Estimates, from a fitted model

For each compound: ML-estimated Debye temperature [kelvin]; ML-estimated point of fusion [K]
Cu<sub>3</sub>LaO<sub>12</sub>Os<sub>4</sub> | 418 1600
CuS<sub>3</sub>Sr<sub>2</sub> | 300 1500
CMo<sub>2</sub>Sn | 338 1900
P<sub>2</sub>Se<sub>8</sub>W<sub>4</sub> | 203 1400
MoNb<sub>4</sub>Pd<sub>2</sub>S<sub>10</sub>Se<sub>4</sub> | 250 1300
B<sub>2</sub>CeOs<sub>3</sub> | 335 2500
Ca0.12Ba1.88Mn3As2O2 (I4/mmm) | 252 1600
orthorhombic Al<sub>4</sub>Se<sub>3</sub> (Pnnm, No. 58) | 319 1200
GaNiO<sub>2</sub> | 502 1800
hexagonal tin ditelluride (P6<sub>3</sub>/mmc, No. 194) | 147 850
RhSc<sub>2</sub> | 235 1500
AgNdNi<sub>4</sub> | 323 1500
TiSn2As3 | 270 1000
Te<sub>0.8</sub>WSe<sub>1.2</sub> | 193 1500
MgSi<sub>0.5</sub>Sb<sub>0.5</sub>Pd<sub>1.25</sub> | 298 1300
Co<sub>0.05</sub>Sb<sub>2</sub>Ru<sub>0.95</sub> | 342 1400